Machine-learning estimates, not calculations

| crystal | method | work of separation per unit area [J/m2] |
|---|---|---|
| R-3 BiI3(0001)/F-43m AlP(111)A | ML-estimated r2SCAN+rVV10 | 0.7 |
| Fd-3m ZrW2(110)/I4/mmm NbGa3(112) | ML-estimated r2SCAN+rVV10 | 4.1 |